# Predictions of a model fitted to DFT for real and hypothetical materials

InCrO2 [R-3m] / ML-r2SCAN+U / highest plasma frequency ωp in any direction: 4.01 eV
NbSAs2 [Pnma] / ML-r2SCAN / highest plasma frequency ωp in any direction: 4.37 eV
Sr6Ca2Zn3Ni [I-4m2] / ML-r2SCAN / highest plasma frequency ωp in any direction: 2.45 eV
La4Cr2C3N3 [Immm] / ML-r2SCAN / highest plasma frequency ωp in any direction: 2.79 eV